# Values estimated by a neural network for possibly hypothetical materials

formula & symmetry & system & method & remark & result \\
\hline
HgMgP4Si2 & #82 & Cr atom occupying a Mg lattice site & ML-r2SCAN with HSE06 band edges & further charges may be stable & Ec − ε(0/-1) 0.56 eV \\
Hf3Ti4Zn4 & #71 & - & ML-DFT-r2SCAN & - & N(EF) with SOC 0.622 per eV per atom \\
BaLa2HgO5 & P42/nmc & - & ML-DFT-r2SCAN & - & electron effective mass including polaronic renormalisation 1.44 m_e \\
Rh2SbY5 & #140 & - & ML-DFT-r2SCAN & - & Poisson ratio 0.356 \\
BeC4ReSr2 & #11 & - & ML-DFT-r2SCAN & - & N(EF) with SOC 0.264 per eV per atom \\
Amm2 BaTiO3(100) with a P-4m2 InGaAs2(100) [zincblende (110)] overlayer & - & - & ML-r2SCAN+rVV10 & - & minimum interfacial distance 2.07 Å \\
Li2S4SrTi & #23 & - & ML-DFT-r2SCAN & - & combined IR intensity of all vibrational modes 3659 km/mol \\
BaCaS3Sr & #12 & - & ML-DFT-r2SCAN & - & mean sound velocity vm 3.31 km/s \\
NiRhS6V & #163 & - & ML-r2SCAN+U & - & maximum phonon gap 20 cm^-1 \\
As3Co3RhSb5Sr5 & #160 & - & ML-DFT-r2SCAN & - & 11 component of the elastic stiffness tensor in Voigt notation 101 GPa \\
Pnma CaZrO3(100) on Fm-3m TiN(100) & - & - & ML-r2SCAN+rVV10 & - & minimum interfacial distance 1.96 Å \\
ScDy3C3 & P63/mmc & (10-12) surface, from the bulk band edges & ML-DFT-r2SCAN & 4f levels left out & EA 2.51 eV \\
Rb2Se2 & #189 & - & ML-DFT-r2SCAN & - & bandgap (r2SCAN, SOC not included) 1.16 eV \\
Cu3H18N6O14Re3 & #29 & (0 1 0) surface, from the bulk band edges & ML-DFT-HSE06 & - & EA 3.15 eV \\
AgB2O6Ta & #11 & - & ML-DFT-r2SCAN & - & cohesive energy Ec 6.41 eV/atom \\
Cl6Hg2KNa & #148 & - & ML-DFT-HSE06 & - & estimated Eg (direct) 4.07 eV \\
Cs2B6H6 & Fm-3m & - & ML-r2SCAN shifted to the HSE06 gap & - & direct optical absorption coefficient α at λ = 589 nm 0.0 per μm \\
PtMnO2 & R-3m & - & ML-DFT-r2SCAN & - & real permittivity ε′ at 633 nm -1.4 \\
C3TiZr2 & #164 & - & ML-DFT-r2SCAN & - & 44 component of the elastic stiffness tensor in Voigt notation 179.1 GPa \\
BKN2Na2 & #139 & - & ML-r2SCAN with spin–orbit coupling & - & r2SCAN+SOC band gap 2.46 eV \\
NiErIO6 & P-31c & - & ML-r2SCAN with spin–orbit coupling & - & SOC-induced valence-band spin splitting 0.00 meV \\
BaNi3Sn2 & #194 & - & ML-DFT-r2SCAN & - & imaginary dielectric function ε2 (interband only) at 1 eV 21.4 \\
Sc3Pt4 & R-3 & - & ML-DFT-r2SCAN & - & transverse speed of sound 1.63 km/s \\
CoCu2Eu3Mg3O9 & #216 & - & ML-DFT-r2SCAN & - & energy width of the spin-wave spectrum 24.0 meV \\